Throughout this document, values are a machine-learned model's estimates of what the named functional would produce, not calculations or measurements. Some random noise has been added.

For a layer of Cd(0001) on a substrate of B-ended CuAl2-type Mo2B(001) with C at an areal density of 2.5 nm^-2 sandwiched between them (remark: this method has passed no lab check, and failed one on pairs that react), the ML-estimated r2SCAN+rVV10 work of adhesion (energy per area to part the interface into relaxed surfaces, leaving the impurity where the energy is lower) is 1.8 J/m².
The predicted relaxed adhesion energy (work per area to split the interface, minimized over which surface keeps the impurity) for Cr(110) on FeB-type TiB(101) with Cr at 0.58 monolayer coverage between them (remark: this method has passed no lab check, and failed one on pairs that react), using ML-estimated r2SCAN+rVV10, is 4.8 J/m2.
In the ML-estimated r2SCAN description of the Cd(0001)/B-ended AlB2(0001) (aluminium diboride structure) junction incorporating 9.2 atoms/nm² of O (remark: not checked against measurements), the relaxed separation work (lower of the values for leaving the impurity on the film or on the substrate) is 0.5 J/m².
Here the work of separation for Ta(110)/tetragonal zirconia-type HfO2(101) with 7.4 atoms/nm² of S between film and substrate (remark: this method failed a lab check: a work of adhesion's change between two substrates) is given by ML-estimated r2SCAN+rVV10 as 1.26 J/m².
With ML-estimated r2SCAN+rVV10, the relaxed work of separation for a layer of RuAl(110) on a substrate of Sr-ended orthorhombic perovskite-type SrHfO3(101) with 13.6 atoms/nm² of P sandwiched between them (remark: this method failed a lab check: a work of adhesion's change between two substrates) is 0.87 J/m².
Checked the ML-estimated r2SCAN relaxed separation work (lower of the values for leaving the impurity on the film or on the substrate) for Bi(0001) on Sc2O3(110) (bixbyite structure) with 2.9e14 atoms/cm² of C where the two meet (remark: not checked against measurements) and got 0.2 J/m2.
Estimated separation energy per unit area (after relaxation, impurity kept on the side that minimizes the energy) for rock salt-type KCl(110) covered first with O at an areal density of 12.7 nm^-2 and then with Cr(110) (remark: this method failed a lab check: a work of adhesion's change between two substrates) (ML-estimated r2SCAN+rVV10): 0.5 J/m2.
The ML-estimated r2SCAN result for the work of separation (relaxed separated slabs minus the joined interface, per unit area, with the impurity on its preferred side) of NbC(110) (rock salt structure) covered first with an amount of F equivalent to 0.92 ML and then with Au(111) (remark: not checked against measurements) is 0.2 J/m2.
In this work, the film-substrate work of separation (including relaxation, with the impurity remaining on the surface where it is more stable) for Pt(001) in contact with rutile-type RuO2(101) across an interface containing 0.55 ML of Zr (remark: not checked against measurements) at the ML-estimated r2SCAN level is 2.3 J/m2.
Within ML-estimated r2SCAN+rVV10, the work of separation (relaxed separated slabs minus the joined interface, per unit area, with the impurity on its preferred side) for Os(0001)/δ-MoN-type MoN(10-10) with O impurities at 1.2e15 cm⁻² between film and substrate (remark: this method has passed no lab check, and failed one on pairs that react) comes to 1.9 J/m².
